crystalline WZn on amorphous ZrO2
functional: ML-DFT (r2SCAN)
remark: a learned potential made the glass
rigid work of separation: 2.49 J/m2

C10H22Cl2N2O4 (space group P-1)
functional: ML-r²SCAN+rVV10
electron effective mass m*: 4.9 m_0

W (space group #229), dilute Al solute
functional: ML-DFT (r2SCAN)
heat of solution with respect to the pure elemental solute: 0.02 eV

C10F11Br3N4NiO (space group #2)
functional: ML-r²SCAN+rVV10
formation energy per atom: -0.77 eV per atom